| Formula | Symmetry | System | Functional | Remark | (+/0) donor level above the valence band [eV] |
|---|---|---|---|---|---|
| rhombohedral Bi2SeS2 | R3m | Cl incorporated on the Se sublattice (ClSe) | ML-DFT-HSE06 | further charges may be stable | 1.3 |